Properties predicted by machine learning for possibly hypothetical materials (not simulated directly)

1. crystalline Hf3Ti gate on SiO2: ML-r2SCAN meta-GGA (remark: a learned potential made the glass; this method failed a lab check) gate electrode EWF 3.6 eV
2. scandium vanadate (I41/amd), In incorporated on the vanadium sublattice, in the growth that favours it most: ML-r2SCAN with HSE06 band edges (remark: further charges may be stable) formation energy (EF = Eg/2) 3.9 eV
3. AgNbO3/KTaO3 heterojunction on a (001) KNbO3 substrate: an ML model of a dielectric-dependent hybrid+SOC (remark: this method failed a lab check) valence band lineup (AgNbO3 measured from KTaO3) 0.8 eV
4. VB(010) contact to Cu2ZnSiTe4(001): ML-r2SCAN+rVV10 with HSE06 band edges (remark: this method failed a lab check) Ec − EF at the interface 0.4 eV
5. CuVO4 (Imma), (001) face, from the bulk band edges: ML-HSE06 hybrid DFT IP 8.9 eV
6. SiC2N4(111)/Ag2GeS3(100) heterostructure: ML-r2SCAN+rVV10 with HSE06 band edges valence band lineup (SiC2N4 measured from Ag2GeS3) -1.1 eV
7. Bi8Se9S3 (Pma2): ML-r2SCAN meta-GGA (remark: without LO-TO splitting) ω_max(Γ) 268 cm-1
8. Co(0001) on Si2N2O(110) (sinoite structure): ML-r2SCAN+rVV10 with HSE06 band edges Ec − EF at the interface 4.1 eV
9. monolayer SnS on Ir(111): ML-r2SCAN+rVV10 unrelaxed interfacial cleavage energy 1.9 J/m2
10. Na6Cr2(CO3)4(SO4) (Fddd): ML-r2SCAN+U formation energy per atom -2.0 eV/atom
11. amorphous Ga0.17Ge0.37Te0.37Se0.09: ML-r2SCAN meta-GGA (remark: a learned potential made the glass) total dielectric constant (electronic + ionic) 22
12. LaPdAl2 (Cmcm), Al–Pd antisite pair, charge: 0: ML-r2SCAN meta-GGA total energy change on exchanging the positions of two nearby atoms 0.8 eV
13. Ni3Sn4(100) contact to LaOS(201), coincidence cell 4: ML-r2SCAN+rVV10 with HSE06 band edges (remark: this method failed a lab check) Ec − EF at the interface 1.4 eV
14. Ag4PbGa (C2/m): ML-r2SCAN meta-GGA ħω_p 6.3 eV
15. β-Al1.5Ga0.5O3/β-Al0.25In0.5Ga1.25O3 heterojunction on a (−201) β-Ga2O3 substrate: an ML model of a dielectric-dependent hybrid+SOC (remark: this method failed a lab check) conduction band lineup (β-Al0.25In0.5Ga1.25O3 measured from β-Al1.5Ga0.5O3) -1.3 eV
16. K2CaScSb2 (P-4m2): ML-HSE06 hybrid DFT predicted bandgap energy 1.1 eV